Machine-learning estimates, not calculations

Within estimated HSE06, the P_O-Ta_Hf complex in monoclinic HfO2 (remark: shallow levels aren't counted) is found to have a +4/+2 ionization level above the VBM of 2.1 eV.